Approximate values from a learned model for materials that may not exist (not simulated directly).

Cr(110) coating on YB-ended YB₂(112̄1) by ML-r2SCAN+rVV10 (remark: this method failed a lab check) -> W_sep 3.44 J m-2
Hf(0001) coating on TiO2-ended SrTiO₃(001) by ML-r2SCAN+rVV10 (remark: this method failed a lab check) -> W_sep 2.95 J m-2